Machine-learning estimates, not calculations

- monoclinic HfO2 (space group P2_1/c), complex of a Li atom occupying a Hf lattice site and a Na atom occupying a Hf lattice site: ML-HSE06 hybrid DFT (remark: shallow levels aren't counted) transition level above valence band (-4/-6) 2.75 eV
- alpha-quartz SiO2 (space group P3221), Ge on Si's site next to Na on Si's site: surrogate HSE06 hybrid DFT (remark: shallow levels aren't counted) transition level above valence band (+2/+1) 0.31 eV
- 4H-CSi, complex of a Mg atom occupying a C lattice site and Si on the C site: ML-HSE06 hybrid DFT (remark: shallow levels aren't counted) transition level above valence band (0/-1) 1.94 eV